Machine-learning estimates:

Calculations on the Au (111)/ZrN (110) (rock salt structure) interface with ML-r2SCAN+rVV10 (remark: this method failed a lab check) yield an interfacial work of separation of 2.70 J m⁻².
Calculations on the Nb (110)/BN (0001) (layered boron nitride structure) interface with ML-r2SCAN+rVV10 (remark: this method failed a lab check) yield an interfacial work of separation of 0.65 J m⁻².
Calculations on Al(001) on YF3(001) (β-YF3 structure) with ML-r2SCAN+rVV10 (remark: this method failed a lab check) yield an interfacial work of separation of 0.52 J m⁻².
Calculations on Sr(111) on Ti-ended Ti2AlC(0001) (211 MAX structure) with ML-r2SCAN+rVV10 (remark: this method failed a lab check) yield an interfacial work of separation of 1.94 J m⁻².
With ML-r2SCAN+rVV10, we obtain for the Zr (0001)/YPO4 (100) (zircon structure) interface (remark: this method failed a lab check) an interfacial work of separation of 1.33 J m⁻².
With ML-r2SCAN+rVV10, we obtain for CoAl(110) on ZrO2(111) (baddeleyite structure) (remark: this method failed a lab check) an interfacial work of separation of 1.32 J m⁻².
With ML-r2SCAN+rVV10, we obtain for the NiAl (110)/PtSi (111) (MnP structure) interface (remark: this method failed a lab check) an interfacial work of separation of 2.68 J m⁻².
With ML-r2SCAN+rVV10, we obtain for the Cu (001)/B-terminated ReB2 (0001) (rhenium diboride structure) interface (remark: this method failed a lab check) an interfacial work of separation of 2.84 J m⁻².
With ML-r2SCAN+rVV10, we obtain for Al3Sc(111) on TiO2(001) (anatase structure) (remark: this method failed a lab check) an interfacial work of separation of 1.48 J m⁻².
Calculations on the Ta (110)/IrSi (011) (MnP structure) interface with ML-r2SCAN+rVV10 (remark: this method failed a lab check) yield an interfacial work of separation of 4.53 J m⁻².
Calculations on Pt(001) on B-ended TiB2(0001) (aluminium diboride structure) with ML-r2SCAN+rVV10 (remark: this method failed a lab check) yield an interfacial work of separation of 4.88 J m⁻².
Calculations on the CuZn (110)/Y2SiO5 (001) (X2 oxyorthosilicate structure) interface with ML-r2SCAN+rVV10 (remark: this method failed a lab check) yield an interfacial work of separation of 0.93 J m⁻².